- amorphous Si27S64Te9: an ML model of a learned potential mass density ρ_m 2.03 g cm⁻³
- a-Si₀.₈₂Al₀.₁₁La₀.₀₇O₁.₉₁: an ML model of a learned potential mass density ρ_m 2.51 g cm⁻³
- amorphous Mg46As32Al16Ti6 oxide: an ML model of a learned potential mass density ρ_m 3.42 g cm⁻³
- amorphous silicon magnesium oxynitride (Mg/(Si+Mg) = 0.48, N/(N+O) = 0.2): an ML model of a learned potential mass density ρ_m 2.73 g cm⁻³
- a-Si₀.₂₉Al₀.₂₉Mg₀.₂₆Ta₀.₁₆O₁.₆₇₅: an ML model of a learned potential mass density ρ_m 3.72 g cm⁻³
- amorphous germanium titanium oxynitride (Ti/(Ge+Ti) = 0.12, N/(N+O) = 0.22): an ML model of a learned potential mass density ρ_m 3.69 g cm⁻³
- amorphous Ge10Si7Se83: an ML model of a learned potential mass density ρ_m 3.81 g cm⁻³
- a-Ga₀.₁₆Ge₀.₁₆Te₀.₀₉Se₀.₅₉: an ML model of a learned potential mass density ρ_m 4.41 g cm⁻³
- Ga₀.₆₂As₀.₃₄Sb₀.₀₄ amorphous alloy: an ML model of a learned potential mass density ρ_m 4.88 g cm⁻³
- amorphous S65Y25Mg10 oxide: an ML model of a learned potential mass density ρ_m 3.37 g cm⁻³
- amorphous Al48Ta41Sc11 oxide: an ML model of a learned potential mass density ρ_m 5.33 g cm⁻³
- amorphous Ge25Si13S36Se26: an ML model of a learned potential mass density ρ_m 3.11 g cm⁻³
- amorphous Si62Ta20La18 oxide: an ML model of a learned potential mass density ρ_m 4.02 g cm⁻³
- amorphous As69Ta31 oxynitride with 10% N: an ML model of a learned potential mass density ρ_m 4.93 g cm⁻³
- a-As₀.₂₃Te₀.₇₇: an ML model of a learned potential mass density ρ_m 5.65 g cm⁻³
- a-As₀.₂Sb₀.₀₃Se₀.₇₇: an ML model of a learned potential mass density ρ_m 4.27 g cm⁻³
- a-Si₀.₇₃Al₀.₂₁Ti₀.₀₆O₁.₈₉₅: an ML model of a learned potential mass density ρ_m 2.28 g cm⁻³
- a-Si₀.₀₆Sb₀.₁₆Se₀.₇₂S₀.₀₆: an ML model of a learned potential mass density ρ_m 4.34 g cm⁻³
- amorphous tantalum silicon titanium aluminum oxynitride (Si/(Ta+Si+Ti+Al) = 0.27, Ti/(Ta+Si+Ti+Al) = 0.11, Al/(Ta+Si+Ti+Al) = 0.02, N/(N+O) = 0.2): an ML model of a learned potential mass density ρ_m 5.57 g cm⁻³
- amorphous silicon lanthanum tantalum oxynitride (La/(Si+La+Ta) = 0.33, Ta/(Si+La+Ta) = 0.21, N/(N+O) = 0.34): an ML model of a learned potential mass density ρ_m 5.41 g cm⁻³
- amorphous silicon scandium aluminum strontium oxynitride (Sc/(Si+Sc+Al+Sr) = 0.22, Al/(Si+Sc+Al+Sr) = 0.17, Sr/(Si+Sc+Al+Sr) = 0.15, N/(N+O) = 0.27): an ML model of a learned potential mass density ρ_m 3.25 g cm⁻³
- a-Ge₀.₁₉As₀.₆₁Te₀.₂: an ML model of a learned potential mass density ρ_m 4.91 g cm⁻³
- amorphous S50Mg36Ta14 oxynitride with 39% N: an ML model of a learned potential mass density ρ_m 4.13 g cm⁻³
- amorphous Si88Ti12 oxide: an ML model of a learned potential mass density ρ_m 2.24 g cm⁻³
- amorphous As63Ti31La6 oxide: an ML model of a learned potential mass density ρ_m 3.95 g cm⁻³
- amorphous Se73Mg27 oxynitride with 11% N: an ML model of a learned potential mass density ρ_m 3.62 g cm⁻³
- amorphous silicon aluminum oxynitride (Al/(Si+Al) = 0.38, N/(N+O) = 0.38): an ML model of a learned potential mass density ρ_m 2.76 g cm⁻³
- amorphous lanthanum silicon aluminum scandium oxynitride (Si/(La+Si+Al+Sc) = 0.34, Al/(La+Si+Al+Sc) = 0.18, Sc/(La+Si+Al+Sc) = 0.04, N/(N+O) = 0.31): an ML model of a learned potential mass density ρ_m 4.71 g cm⁻³
- a-Ge₀.₁₂Si₀.₁₇Te₀.₀₉Se₀.₆₂: an ML model of a learned potential mass density ρ_m 3.61 g cm⁻³
- amorphous As40Sb10Ge6Te29Se15: an ML model of a learned potential mass density ρ_m 5.08 g cm⁻³
- a-Si₀.₂₁Te₀.₇₉: an ML model of a learned potential mass density ρ_m 4.80 g cm⁻³
- amorphous aluminum oxynitride (N/(N+O) = 0.07): an ML model of a learned potential mass density ρ_m 2.96 g cm⁻³